Machine-learning estimates, not calculations

crystal  functional  remark  W<sub>sep</sub> [J/m^2]
beryllium (0001) on top of lead(II) oxide (001) (litharge structure)  estimated r²SCAN+rVV10  this method failed a lab check: a work of adhesion's change between two substrates  0.41
Fm-3m Ca(100) on Pnma IrGe(001)  estimated r²SCAN+rVV10  -  2.85
P-6m2 MoP(10-10) on P63/mmc TiSe(10-10)  estimated r²SCAN+rVV10  -  1.17
titanium nitride (001) on top of aluminum nitride (11−20) (wurtzite structure)  estimated r²SCAN+rVV10  this method failed its lab check  1.43